According to ML-r²SCAN on a learned potential's paths, potassium vacancy migration in K3Na3N2O8 [No. 60] (ion charge: 2, path: the easiest) has a migration energy of 0.5 eV. According to ML-r²SCAN+rVV10 on a learned potential's paths, sodium vacancy migration in NaThSe2F [No. 11] (ion charge: 1, path: the easiest) has a migration energy of 0.6 eV.